# Predictions of a model fitted to DFT for known or invented materials

ML-r2SCAN+rVV10 with HSE06 band edges gives trigonal SrZn2As2(0001) covered by cubic Ba2MgWO6(111) an E_v(Ba2MgWO6) - E_v(SrZn2As2) of -2.76 eV.
ML-r2SCAN+rVV10 with HSE06 band edges predicts that rhombohedral CdCN2(01-12) covered by monoclinic NiWO4(120) has an E_v(NiWO4) - E_v(CdCN2) of -1.23 eV.
ML-r2SCAN+rVV10 with HSE06 band edges gives cubic BAs(110) covered by orthorhombic Bi2GeO5(110) an E_v(Bi2GeO5) - E_v(BAs) of -2.54 eV.
ML-r2SCAN+rVV10 with HSE06 band edges predicts that rhombohedral RbHoS2(10-14) covered by cubic K2O(111) (remark: 4f levels left out) has an E_v(K2O) - E_v(RbHoS2) of 1.05 eV.
ML-r2SCAN+rVV10 with HSE06 band edges predicts that cubic SrS(100) covered by cubic KCl(100), coincidence cell 2 has an E_v(KCl) - E_v(SrS) of -2.53 eV.
ML-r2SCAN+rVV10 with HSE06 band edges predicts that trigonal SrZn2As2(0001) covered by rhombohedral InSe(0001) has an E_v(InSe) - E_v(SrZn2As2) of -1.26 eV.
ML-r2SCAN+rVV10 with HSE06 band edges gives MoSi2-type OsAl2(110) covered by tetragonal RuIn3(100) an E_v(RuIn3) - E_v(OsAl2) of -0.07 eV.
ML-r2SCAN+rVV10 with HSE06 band edges gives tetragonal AlGaAs2(001) [zincblende (100)] covered by monoclinic La2Si2O7(011) an E_v(La2Si2O7) - E_v(AlGaAs2) of -3.06 eV.
ML-r2SCAN+rVV10 with HSE06 band edges predicts that tetragonal Si3Ge(112) [diamond structure (110)] covered by cubic SrZrO3(110), coincidence cell 2 has an E_v(SrZrO3) - E_v(Si3Ge) of -3.85 eV.
ML-r2SCAN+rVV10 with HSE06 band edges gives hexagonal ZnS(10-10) [4H polytype] covered by orthorhombic InBr(010) an E_v(InBr) - E_v(ZnS) of 1.33 eV.
ML-r2SCAN+rVV10 with HSE06 band edges predicts that Fm-3m CaS(100) on Fd-3m Ag2MoO4(110) has an E_v(CaS) - E_v(Ag2MoO4) of 0.58 eV.
ML-r2SCAN+rVV10 with HSE06 band edges predicts that hexagonal CaIn2P2(0001) covered by hexagonal PbI2(0001) [4H polytype] has an E_v(PbI2) - E_v(CaIn2P2) of -2.12 eV.
ML-r2SCAN+rVV10 with HSE06 band edges predicts that cubic ZnTe(110) covered by cubic La2Hf2O7(110) has an E_v(La2Hf2O7) - E_v(ZnTe) of -2.36 eV.
ML-r2SCAN+rVV10 with HSE06 band edges predicts that cubic CaO(100) covered by rhombohedral MgAl2Se4(0001) has an E_v(MgAl2Se4) - E_v(CaO) of -0.10 eV.
ML-r2SCAN+rVV10 with HSE06 band edges gives trigonal Mg3Sb2(0001) covered by defect chalcopyrite ZnAl2Te4(100) an E_v(ZnAl2Te4) - E_v(Mg3Sb2) of -1.78 eV.
ML-r2SCAN+rVV10 with HSE06 band edges predicts that cubic Li2S(110) covered by bixbyite-type Pr2O3(110) (remark: 4f levels left out) has an E_v(Pr2O3) - E_v(Li2S) of -1.23 eV.
ML-r2SCAN+rVV10 with HSE06 band edges gives hexagonal ZnS(0001)A [4H polytype] covered by orthorhombic CaSnO3(010) an E_v(CaSnO3) - E_v(ZnS) of -1.36 eV.
ML-r2SCAN+rVV10 with HSE06 band edges gives trigonal CaCd2Sb2(0001) covered by rhombohedral CdCN2(11-20), coincidence cell 2 an E_v(CdCN2) - E_v(CaCd2Sb2) of -1.69 eV.
ML-r2SCAN+rVV10 with HSE06 band edges gives cubic Si(110) covered by sulvanite-type Cu3VSe4(110) an E_v(Cu3VSe4) - E_v(Si) of -0.38 eV.
ML-r2SCAN+rVV10 with HSE06 band edges predicts that rhombohedral perovskite CsGeI3(11-20) covered by tetragonal AlInP2(112) [zincblende (110)] has an E_v(AlInP2) - E_v(CsGeI3) of -0.41 eV.
ML-r2SCAN+rVV10 with HSE06 band edges gives orthorhombic Ba2ZnSb2(010) covered by palmierite-type Sr3V2O8(01-12) an E_v(Sr3V2O8) - E_v(Ba2ZnSb2) of -4.49 eV.
ML-r2SCAN+rVV10 with HSE06 band edges gives tetragonal MnO2(110) covered by orthorhombic PtO2(010), coincidence cell 2 an E_v(PtO2) - E_v(MnO2) of 0.45 eV.
ML-r2SCAN+rVV10 with HSE06 band edges gives cubic PtP2(100) covered by tetragonal Cu2HgSiTe4(001) an E_v(Cu2HgSiTe4) - E_v(PtP2) of 0.46 eV.
ML-r2SCAN+rVV10 with HSE06 band edges predicts that Fm-3m LiCl(100) on P-3m1 CaCd2Sb2(10-11) has an E_v(LiCl) - E_v(CaCd2Sb2) of -4.48 eV.
ML-r2SCAN+rVV10 with HSE06 band edges predicts that 4H SiC(11-20) on I-4 Cu2ZnSnS4(100) has an E_v(SiC) - E_v(Cu2ZnSnS4) of -0.96 eV.
ML-r2SCAN+rVV10 with HSE06 band edges predicts that R-3m NaYS2(10-14) on R-3m CdCN2(01-12) has an E_v(NaYS2) - E_v(CdCN2) of 0.03 eV.
ML-r2SCAN+rVV10 with HSE06 band edges gives Pnma GeS(100) on I41/amd ZrSiO4(100) an E_v(GeS) - E_v(ZrSiO4) of 3.91 eV.
ML-r2SCAN+rVV10 with HSE06 band edges gives zircon-type ZrSiO4(100) covered by cubic AgCl(100) an E_v(AgCl) - E_v(ZrSiO4) of 2.15 eV.
ML-r2SCAN+rVV10 with HSE06 band edges gives SiO2(001) [P41212] covered by orthorhombic CaZrO3(010) an E_v(CaZrO3) - E_v(SiO2) of 1.35 eV.
ML-r2SCAN+rVV10 with HSE06 band edges gives cubic ZnS(100) covered by cubic KCl(100), coincidence cell 2 an E_v(KCl) - E_v(ZnS) of -2.36 eV.
ML-r2SCAN+rVV10 with HSE06 band edges gives R-3c TeO3(10-11) on I-42d CdGeAs2(101), fit 2 an E_v(TeO3) - E_v(CdGeAs2) of -2.96 eV.
ML-r2SCAN+rVV10 with HSE06 band edges gives zinc-blende BN(110) covered by orthorhombic Cu2ZnSiS4(010) an E_v(Cu2ZnSiS4) - E_v(BN) of 2.16 eV.